Machine-learning estimates, not calculations

P4_2/mnm RuO2 (110)/I4/mcm RbN3 (101) stack by ML-predicted r²SCAN+rVV10 (remark: this method failed a lab check: work of separation) → W_sep 0.8 J/m²
CoAl (110)–Ti-ended CaTiO3 (010) interface by ML-predicted r²SCAN+rVV10 (remark: this method failed a lab check: a work of adhesion's change between two substrates) → W_sep 1.6 J/m²